# ML estimates for materials that may not exist

* tetragonal Cu3AsTe4 (I-42m), As/Cu site exchange, charge: 0: ML-r2SCAN close anti-site pair energy 1.15 eV
* tetragonal HgCdAt4 (P-4m2), temperature: 300: ML-r2SCAN+rVV10 average LTC at 300 K excluding isotope scattering, from r2SCAN Boltzmann transport calculations 0.293 W m-1 K-1